ML-r2SCAN with hybrid band edges predicts that amorphous Ti0.8Si0.2O2 on GaN (remark: a learned potential made the glass; this method failed a lab check) has a CBM of Ti₀.₈Si₀.₂O₂ relative to GaN of 1.0 eV.
ML-r2SCAN with hybrid band edges predicts that an amorphous Zr₀.₉Er₀.₁O₁.₉₅/Si gate stack (remark: a learned potential made the glass; this method failed a lab check; 4f levels left out) has a CBM of Zr₀.₉Er₀.₁O₁.₉₅ relative to Si of 1.2 eV.
ML-r2SCAN with hybrid band edges gives amorphous Hf0.9Pr0.1O1.95 on Si (remark: a learned potential made the glass; this method failed a lab check; 4f levels left out) a CBM of Hf₀.₉Pr₀.₁O₁.₉₅ relative to Si of 1.6 eV.
ML-r2SCAN with hybrid band edges predicts that an amorphous La₀.₉B₀.₁O₁.₅/Ga₂AsSb gate stack (remark: a learned potential made the glass; this method failed a lab check) has a CBM of La₀.₉B₀.₁O₁.₅ relative to Ga₂AsSb of 2.6 eV.
ML-r2SCAN with hybrid band edges gives an amorphous Nd₀.₈Nb₀.₂O₁.₇/GaN gate stack (remark: a learned potential made the glass; this method failed a lab check; 4f levels left out) a CBM of Nd₀.₈Nb₀.₂O₁.₇ relative to GaN of 1.5 eV.
ML-r2SCAN with hybrid band edges gives an amorphous Al₀.₇Tm₀.₃O₁.₅/GaSb gate stack (remark: a learned potential made the glass; this method failed a lab check; 4f levels left out) a CBM of Al₀.₇Tm₀.₃O₁.₅ relative to GaSb of 2.4 eV.
ML-r2SCAN with hybrid band edges gives an amorphous Nb₀.₈Si₀.₂O₁.₆/MoSe₂ monolayer gate stack (remark: a learned potential made the glass; this method failed a lab check) a CBM of Nb₀.₈Si₀.₂O₁.₆ relative to MoSe₂ of 0.2 eV.
ML-r2SCAN with hybrid band edges predicts that an amorphous Ga₀.₆La₀.₄O₀.₉₁N₀.₃₉/GaN gate stack (remark: a learned potential made the glass; this method failed a lab check) has a CBM of Ga₀.₆La₀.₄O₀.₉₁N₀.₃₉ relative to GaN of 0.8 eV.
ML-r2SCAN with hybrid band edges gives an amorphous Er₀.₆Si₀.₄O₁.₂₄N₀.₃₁/4H-SiC gate stack (remark: a learned potential made the glass; this method failed a lab check; 4f levels left out) a CBM of Er₀.₆Si₀.₄O₁.₂₄N₀.₃₁ relative to 4H-SiC of 1.1 eV.
ML-r2SCAN with hybrid band edges gives an amorphous Ba₀.₇Hf₀.₃O₀.₉₅N₀.₂₄/GaN gate stack (remark: a learned potential made the glass; this method failed a lab check) a CBM of Ba₀.₇Hf₀.₃O₀.₉₅N₀.₂₄ relative to GaN of 0.8 eV.
ML-r2SCAN with hybrid band edges gives amorphous Al0.6La0.4O0.91N0.39 on GaN (remark: a learned potential made the glass; this method failed a lab check) a CBM of Al₀.₆La₀.₄O₀.₉₁N₀.₃₉ relative to GaN of 1.5 eV.
ML-r2SCAN with hybrid band edges gives amorphous P0.9Y0.1O2.4 on 4H-SiC (remark: a learned potential made the glass; this method failed a lab check) a CBM of P₀.₉Y₀.₁O₂.₄ relative to 4H-SiC of 4.6 eV.